Estimates for ideal, clean interfaces

When Nb₅Ge₃(110) with a Ca(100) overlayer is calculated with ML-estimated r2SCAN+rVV10, the ideal work of separation (W_sep) is 2.18 J m⁻².

We ran ML-estimated r2SCAN+rVV10 on LaSF(101) with a MoSe₂(0001) overlayer and found that its ideal work of separation (W_sep) is 0.27 J m⁻².

We ran ML-estimated r2SCAN+rVV10 on CdO(100) with a P₂O₅(100) overlayer and found that its ideal work of separation (W_sep) is 0.28 J m⁻².

We ran ML-estimated r2SCAN+rVV10 on a film of Pb(001) on B-terminated HfB₂(0001) (aluminium diboride type) (remark: this method has passed no lab check, and failed one on pairs that react) and found that its separation work is 2.02 J m⁻².